Al–Y–La–O–N glass (31.4 at.% Al, 6.1 at.% Y, 6.1 at.% La, 38.3 at.% O and 18 at.% N); ML-r²SCAN+rVV10 (remark: a learned potential made the glass); gravimetric density 4.05 g cm⁻³
Te–Nb–Ta–O glass (20.8 at.% Te, 8.8 at.% Nb, 1.9 at.% Ta and 68.5 at.% O); ML-r²SCAN+rVV10 (remark: a learned potential made the glass); gravimetric density 5.39 g cm⁻³
Al–Sn–Zn–Ga–O glass (16.4 at.% Al, 10.4 at.% Sn, 10.8 at.% Zn, 2.4 at.% Ga and 59.9 at.% O); ML-r²SCAN+rVV10 (remark: a learned potential made the glass); gravimetric density 4.98 g cm⁻³
Hf–Sr–Al–O glass (21.8 at.% Hf, 13.4 at.% Sr, 3.1 at.% Al and 61.7 at.% O); ML-r²SCAN+rVV10 (remark: a learned potential made the glass); gravimetric density 7.09 g cm⁻³
SbTeSe glass (atomic ratio Sb:Te:Se = 10:84:6); ML-r²SCAN+rVV10 (remark: a learned potential made the glass); gravimetric density 5.76 g cm⁻³
Hf–Al–O–N glass (23.3 at.% Hf, 17.5 at.% Al, 32 at.% O and 27.2 at.% N); ML-r²SCAN+rVV10 (remark: a learned potential made the glass); gravimetric density 7.58 g cm⁻³
amorphous Co78B12Nb10; ML-DFT-r2SCAN (remark: a learned potential made the glass); gravimetric density 8.62 g cm⁻³
Hf–Zr–O–N glass (29 at.% Hf, 5.9 at.% Zr, 55.3 at.% O and 9.8 at.% N); ML-r²SCAN+rVV10 (remark: a learned potential made the glass); gravimetric density 9.01 g cm⁻³
Zr–La–Si–O glass (17.6 at.% Zr, 15.4 at.% La, 2.9 at.% Si and 64.1 at.% O); ML-r²SCAN+rVV10 (remark: a learned potential made the glass); gravimetric density 5.64 g cm⁻³
amorphous La54Y18Pb15Zr13 oxide; ML-r²SCAN+rVV10 (remark: a learned potential made the glass); gravimetric density 6.32 g cm⁻³
amorphous Ge27Si18Te27Se28; ML-r²SCAN+rVV10 (remark: a learned potential made the glass); gravimetric density 4.45 g cm⁻³
glassy WMoZr (atomic ratio W:Mo:Zr = 42:42:16); ML-DFT-r2SCAN (remark: a learned potential made the glass); gravimetric density 12.81 g cm⁻³
B–Hf–Si–O–N glass (16.8 at.% B, 12.5 at.% Hf, 9.8 at.% Si, 42.6 at.% O and 18.2 at.% N); ML-r²SCAN+rVV10 (remark: a learned potential made the glass); gravimetric density 4.93 g cm⁻³
B–Si–O glass (21.4 at.% B, 15.5 at.% Si and 63.1 at.% O); ML-r²SCAN+rVV10 (remark: a learned potential made the glass); gravimetric density 2.05 g cm⁻³
Al–P–La–O glass (18.5 at.% Al, 11 at.% P, 6 at.% La and 64.4 at.% O); ML-r²SCAN+rVV10 (remark: a learned potential made the glass); gravimetric density 3.52 g cm⁻³
AsSbS glass (atomic ratio As:Sb:S = 18:29:53); ML-r²SCAN+rVV10 (remark: a learned potential made the glass); gravimetric density 3.95 g cm⁻³
glassy ZnBa (atomic ratio Zn:Ba = 66:34); ML-DFT-r2SCAN (remark: a learned potential made the glass); gravimetric density 5.23 g cm⁻³
Hf–Ta–Bi–Al–O glass (21.8 at.% Hf, 5.4 at.% Ta, 4.7 at.% Bi, 1.7 at.% Al and 66.5 at.% O); ML-r²SCAN+rVV10 (remark: a learned potential made the glass); gravimetric density 8.92 g cm⁻³
Ti–Hf–O glass (17.3 at.% Ti, 16 at.% Hf and 66.7 at.% O); ML-r²SCAN+rVV10 (remark: a learned potential made the glass); gravimetric density 6.74 g cm⁻³
InGeTeSe glass (atomic ratio In:Ge:Te:Se = 15:55:11:19); ML-r²SCAN+rVV10 (remark: a learned potential made the glass); gravimetric density 5.44 g cm⁻³
amorphous La58Zr18Hf15Ta9 oxide; ML-r²SCAN+rVV10 (remark: a learned potential made the glass); gravimetric density 6.77 g cm⁻³
In–Sn–Si–O glass (29.9 at.% In, 6.1 at.% Sn, 2.3 at.% Si and 61.7 at.% O); ML-r²SCAN+rVV10 (remark: a learned potential made the glass); gravimetric density 6.60 g cm⁻³
Al–Si–W–O–N glass (14.9 at.% Al, 11.3 at.% Si, 10.2 at.% W, 40.1 at.% O and 23.6 at.% N); ML-r²SCAN+rVV10 (remark: a learned potential made the glass); gravimetric density 4.80 g cm⁻³
Hf–La–Nb–O glass (30.8 at.% Hf, 1.7 at.% La, 1 at.% Nb and 66.6 at.% O); ML-r²SCAN+rVV10 (remark: a learned potential made the glass); gravimetric density 9.20 g cm⁻³
BiMgTe glass (atomic ratio Bi:Mg:Te = 33:22:45); ML-r²SCAN+rVV10 (remark: a learned potential made the glass); gravimetric density 5.95 g cm⁻³
amorphous Y72Si28 oxynitride with 38% N; ML-r²SCAN+rVV10 (remark: a learned potential made the glass); gravimetric density 4.65 g cm⁻³
Si–Zr–O–N glass (28.1 at.% Si, 7.9 at.% Zr, 48 at.% O and 16 at.% N); ML-r²SCAN+rVV10 (remark: a learned potential made the glass); gravimetric density 3.12 g cm⁻³
GeTeSe glass (atomic ratio Ge:Te:Se = 26:21:53); ML-r²SCAN+rVV10 (remark: a learned potential made the glass); gravimetric density 4.50 g cm⁻³
Zn–Zr–Al–O glass (31.2 at.% Zn, 8 at.% Zr, 5.4 at.% Al and 55.4 at.% O); ML-r²SCAN+rVV10 (remark: a learned potential made the glass); gravimetric density 5.21 g cm⁻³
Lu–Si–Al–O–N glass (16.9 at.% Lu, 12.6 at.% Si, 9.8 at.% Al, 51.6 at.% O and 9.1 at.% N); ML-r²SCAN+rVV10 (remark: a learned potential made the glass); gravimetric density 5.83 g cm⁻³
Zn–B–Si–O glass (18.4 at.% Zn, 14.2 at.% B, 9.2 at.% Si and 58.2 at.% O); ML-r²SCAN+rVV10 (remark: a learned potential made the glass); gravimetric density 3.51 g cm⁻³
amorphous Ge63Ba37 oxide; ML-r²SCAN+rVV10 (remark: a learned potential made the glass); gravimetric density 4.77 g cm⁻³